Task: estimate the ML-r²SCAN result for the Sc–La antisite pair in LaSc₅N₆ [C2/m, no. 12] (charge: 0).
Answer: defect formation energy E_form of a closely spaced antisite pair -0.37 eV

Q: What does ML-r2SCAN with HSE06 band edges give for a LaSn₃ contact on AlGaN₂(0001̄) (remark: this method failed a lab check)?
A: The electron Schottky barrier is 2.31 eV.

Task: estimate the ML-r²SCAN result for an amorphous SiO₂/HfO₂ gate stack with 10.9×10¹⁴ cations/cm² in its InO_x dipole layer (remark: a learned potential made the glass; this method failed a lab check; the HfO2 is largely crystalline).
Answer: shift in threshold voltage -0.168 V

Q: What does ML-DD-RSH-CAM give for a nickel substitutional on zinc (Ni(Zn)) in Ba₂ZnSi₂O₇ [C2/c, no. 15] (remark: further charges may be stable)?
A: The (0/-) acceptor level above the valence band is 6.79 eV.

Task: estimate the ML-r²SCAN result for the (10-1) surface of Mg2V3ZnP6N3O18 [P-1].
Answer: ionization energy 4.21 eV

Q: What does ML-r2SCAN+rVV10 give for a-Al₂O₃-SiO₂-ZrO₂ (molar ratio 30.7:60.1:9.2) (remark: a learned potential made the glass)?
A: The ΔE_form is -3.09 eV per atom.

Q: What does ML-r²SCAN give for Cs₄Li₅Cu₅Ni₂Se₁₂ [R3, no. 146]?
A: The predicted band gap Eg is 0.00 eV.

Q: What does ML-r²SCAN give for AlPaGeO₆ [P3̄1c, no. 163]?
A: The average electron effective mass is 22.9 m_e.

Q: What does an ML model of a learned potential give for a-SiO₂-MgO (molar ratio 81:19)?
A: The density (d) is 2.29 g/cc.

Task: estimate the ML-r²SCAN result for Ba₂FeYAsO₃ [P4/nmm, no. 129].
Answer: average electron effective mass 1.11 m_e

Q: What does ML-r²SCAN give for the Ca₁₃Y₆F₄₃(011̄2) surface [R3, no. 146] (from the bulk band edges)?
A: The ionization energy is 2.81 eV.

Task: estimate the ML-r²SCAN result for the (10-110) surface of Ni2IrCu [R-3m].
Answer: WF 4.98 eV

Q: What does ML-RPBE give for the CoMo₃Al₆(101̄0) surface [P6₃22, no. 182]?
A: The RPBE ΔE_ads(*H) is -0.44 eV.

Q: What does ML-r²SCAN give for the (001) surface of SrCa4HN3 [C2/m]?
A: The surface formation energy is 0.62 J m⁻².

Task: estimate the ML-r2SCAN+rVV10 result for the RhNiSe₄ homobilayer (remark: this method failed a lab check).
Answer: reversible work of separation per unit interface area 0.672 J m⁻²

Task: estimate the ML-r²SCAN result for a-HfO₂ with a Sc₃Be metal gate (remark: a learned potential made the glass).
Answer: ideal work of separation with unrelaxed surfaces 4.21 J m⁻²

Task: estimate the ML-r2SCAN with HSE06 band edges result for Pd on Ge's site in Ca2Ge7O16 [P-4b2] (remark: further charges may be stable).
Answer: (0/-) acceptor level above the valence band 3.26 eV

Task: estimate the ML-r2SCAN+U+rVV10 result for MoBr₂Cl [Pmmn, no. 59].
Answer: formation enthalpy -0.95 eV per atom

Q: What does ML-r2SCAN+rVV10 give for Ti₇₂Ga₁₄Si₁₄ amorphous alloy (remark: a learned potential made the glass)?
A: The ΔE_form is -0.32 eV per atom.

Q: What does ML-r²SCAN give for Nb3Tl on amorphous Al2O3 (remark: a learned potential made the glass; this method failed a lab check)?
A: The eWF is 4.02 eV.

Task: estimate the ML-r2SCAN with HSE06 band edges result for a V₂Ga₅ contact on GaAs(001) (remark: this method failed a lab check).
Answer: electron Schottky barrier 0.64 eV

Task: estimate the ML-r²SCAN result for C vacancy in C20H14 [P21] (remark: further charges may be stable).
Answer: (0/-) acceptor level above the valence band 3.08 eV

Q: What does ML-r²SCAN give for MgIrPdZn [F-43m]?
A: The predicted band gap Eg is 0.00 eV.

Q: What does ML-HSE06 with spin–orbit coupling give for the Si₀.₉₆₈₇₅Ge₀.₀₃₁₂₅–Al heterointerface grown on Si₀.₈₇₅Ge₀.₁₂₅(001) (remark: this method failed a lab check)?
A: The conduction band discontinuity ΔEc (positive if higher in Al) is 0.23 eV.

Task: estimate the ML-r2SCAN with HSE06 band edges result for TaV2 on 3C-SiC(110) (remark: this method failed a lab check).
Answer: electron Schottky barrier 0.36 eV

Q: What does ML-r²SCAN give for Na and Zr on each other's sites in Na2ZrSe3 [C2/m] (charge: 0)?
A: The defect formation energy E_form of a closely spaced antisite pair is 1.03 eV.

Task: estimate the ML-HSE result for NaNO₄·3H₂O [P6₃mc, no. 186].
Answer: ion-clamped dielectric constant 2.15

Task: estimate the ML-HSE result for C₁₀H₁₆N₄O₂ [P1̄, no. 2].
Answer: predicted band gap Eg 5.22 eV

Task: estimate the ML-HSE result for Ca₁₆Sn₁₅O₄₆(CO₂) [P1̄, no. 2].
Answer: predicted band gap Eg 3.77 eV

Task: estimate the ML-r²SCAN result for Ho₄Zn₄GaAg₃ [P6₃/mmc, no. 194].
Answer: bulk modulus K 80 GPa

Q: What does ML-r²SCAN give for MgTl₁₆Zn₇Ge₈ [P4₂/mnm, no. 136]?
A: The bulk modulus K is 39.9 GPa.

Task: estimate the ML-r²SCAN result for CuSi₄Ni₁₈Rh [Pm, no. 6].
Answer: modulus of elasticity in shear 89 GPa